Estimated by a model fitted to DFT

SrO(110) (rock salt structure)/TiAl(101) interface by ML-estimated r2SCAN+rVV10 (remark: this method failed a lab check: a work of adhesion's change between two substrates) -> interface separation energy 2.1 J/m²
orthorhombic SrSn(001)/hexagonal Zr(10-11) interface by ML-estimated r2SCAN+rVV10 -> work of separation per unit area 1.9 J/m²